Formula; Space group; System; Method; Remark; Result
Tl3Zn4InGe4As12; Amm2, no. 38; -; ML-r²SCAN; -; ħω_p 0.64 eV
Sr3MgZn2Co12; Cmcm, no. 63; -; ML-r²SCAN; -; estimated electronic band gap 0.00 eV
ZrMo4O14; P-1, no. 2; -; ML-HSE06; -; optical dielectric constant 4.36
bilayer of Ti2AsS2; -; -; ML-r²SCAN+rVV10; this method failed a lab check; work of separation W_sep 0.370 J/m²
Ag(C5H5N)(SCN); P212121, no. 19; (100) surface plane; ML-r²SCAN; -; specific surface energy 0.10 J/m²
VRu3B(110) surface; P4/mmm, no. 123; -; ML-r²SCAN; -; specific surface energy 2.89 J/m²
Ti4Sn3Te15Se8; P21, no. 4; -; ML-G0W0 with spin-orbit coupling; -; estimated electronic band gap 0.80 eV
CaNbSn2IF9; P-4, no. 81; -; ML-r²SCAN+rVV10; without LO-TO splitting; highest optical phonon frequency at Γ 554 cm-1
CuAl on InAs(001); -; -; ML-r²SCAN; -; energy per unit interface area 0.96 J/m²
amorphous (Ta2O5)0.6(Al2O3)0.33(Bi2O3)0.07; -; -; ML-r²SCAN+rVV10; a learned potential made the glass; Young's modulus (Y) 96 GPa
monoclinic Ba3As14(010)/cubic BaSnO3(110) heterostructure; -; -; ML-r²SCAN+rVV10 with HSE06 band edges; -; VBO (Ba3As14 relative to BaSnO3) 2.41 eV
PtBi/diamond(111) Schottky junction; -; -; ML-r²SCAN; -; energy per unit interface area 3.91 J/m²
BaHf2CuAs4; Cmcm, no. 63; -; ML-r²SCAN; -; ħω_p 2.57 eV
In2Pb2O7; Cmcm, no. 63; neutral O vacancy defect (v_O), O-rich conditions; ML-r²SCAN; -; formation enthalpy 1.13 eV
MgVZnCo5BOs; C2/c, no. 15; -; ML-r²SCAN; -; estimated electronic band gap 0.00 eV
NaSnSe2; Pba2; -; ML-r²SCAN; -; hole effective mass mp* 1.05 m₀
crystalline TaC/HfSiO4; -; -; ML-r²SCAN; "a learned potential made the glass; this method failed a lab check"; effective work function 4.24 eV
La3AlO6; Cmc21, no. 36; -; ML-r²SCAN, quasi-harmonic to first order; -; average linear CTE at 300 K (r2SCAN) 9.3 ×10⁻⁶ K⁻¹
BaMn(FeO3)2; C2/m, no. 12; -; ML-r²SCAN+U and HSE06; -; optical dielectric constant 4.60
In0.5Al0.5As0.5P0.5/In0.125Al0.3125Ga0.5625As heterojunction, (001) orientation, at the in-plane lattice constant of GaAs; -; -; ML-HSE06+SOC; this method failed a lab check; VBO (In0.5Al0.5As0.5P0.5 relative to In0.125Al0.3125Ga0.5625As) -0.29 eV
SrTe; Fm-3m, no. 225; F incorporated on the Te sublattice (F_Te); ML-HSE06; further charges may be stable; E(0/+1) - E_VBM 2.34 eV
Al0.25Ga0.75P/In0.125Al0.8125Ga0.0625As0.625P0.25Sb0.125 on GaAs(001); -; -; ML-HSE06+SOC; this method failed a lab check; VBO (Al0.25Ga0.75P relative to In0.125Al0.8125Ga0.0625As0.625P0.25Sb0.125) -0.20 eV
Li2BeZnAs2; I-42d, no. 122; -; ML-HSE06 with spin-orbit coupling; -; estimated electronic band gap 1.66 eV
amorphous Ge16Sb34Te50 (at.%); -; -; ML-r²SCAN with HSE06's shift; "a learned potential made the glass; this method failed a lab check"; estimated band gap energy by the Tauc method 0.50 eV